Neither calculated nor measured, every value below is a machine-learned model's estimate of what the named method would find. Some random noise has been added.

In this work, the capture energy (drop in energy on adding one neutral interstitial to the neutral cluster) for a single Ag interstitial attached to a single SeV defect in elemental silicon at the ML-estimated HSE06 hybrid DFT level is 4.2 eV.
The value we adopt for the ML-estimated HSE06 hybrid DFT Eb (energy released on pairing) for neutral pair from neutral constituents of O on Te's site next to interstitial Zr in zinc-blende CdTe (F-43m) is 1.9 eV.
ML-estimated HSE06 hybrid DFT | a pair made of interstitial platinum and a barium substitutional on scandium in C-type Sc₂O₃ | pairing energy (neutral pair from neutral constituents, > 0 is attractive) | 5.01 eV
The ML-estimated HSE06 hybrid DFT prediction for the binding energy of the added interstitial of a vacancy with three Be on neighbouring lattice sites in Si after capturing Zn at an interstitial site (remark: all defects neutral) is 3.10 eV.
The segregation energy (minimum dopant energy over interface sites minus its energy within the semiconductor) for substitutional Se on the Si site at the interface that Si(111) forms with NiGe (remark: an idealized interface), according to ML-estimated r2SCAN meta-GGA, is -1.35 eV.
ML-estimated r2SCAN meta-GGA | C occupying one Si site at an interface site in the VN/Si(110) stack (remark: an idealized interface) | segregation energy | -0.45 eV
The predicted segregation energy (dopant energy at the best interface site minus that inside the semiconductor) for the Ni₂Si (Co2Si type)/Ge(110) interface with one Mn atom in an interstitial position (remark: an idealized interface), using ML-estimated r2SCAN meta-GGA, is -2.83 eV.
Entry for the Hf_Si-Sn_Si complex in zinc-blende GeSi (alloy with ordered site occupancy): ML-estimated HSE06 hybrid DFT E_bind for neutral pair from neutral constituents (isolated defects minus complex) = about 0.37 eV.
Here the E_bind (neutral defects, isolated defects minus complex) for a vacancy of La next to Au on La's site in rhombohedral LaAlO3 (R-3c) is given by ML-estimated HSE06 hybrid DFT as about -1.0 eV.
Using ML-estimated r2SCAN meta-GGA, we find that the work of separation after relaxation for the TiN(001)-on-FeSi-type CoSi(001) interface carrying 0.33 ML of N (remark: not checked against measurements) is 1.3 J/m^2.
The ML-estimated HSE06 hybrid DFT value of the pair binding energy (neutral defects, positive means attraction) for Nb_Ge–Ta_Ge in zinc-blende SiGe (alloy with ordered site occupancy) is 0.92 eV.
For substitutional P on the Si site at the plane of contact between Mg and Si(001) (remark: an idealized interface), the best-site segregation energy at the ML-estimated r2SCAN meta-GGA level of theory is -1.4 eV.
With ML-estimated HSE06 hybrid DFT, the interstitial-to-cluster binding energy for Ta at an interstitial site added to a monovacancy with three C substituted in its first shell in diamond cubic elemental silicon (Fd-3m) (remark: all defects neutral) is 4.5 eV.
The table lists the ML-estimated HSE06 hybrid DFT binding energy E_b (isolated defects minus complex) for neutral pair from neutral constituents for the Ta_Ge–Ag_i center in zinc-blende Si0.5Ge0.5 (an ordered alloy) as 0.88 eV.
